ML-r2SCAN gives BaLaCuTe2(AlTe3) (space group P4bm) a shear modulus of elasticity of 19.1 GPa. ML-r2SCAN predicts that amorphous Y54Si46 oxide (remark: a learned potential made the glass) has a predicted band gap including tail states of 4.59 eV.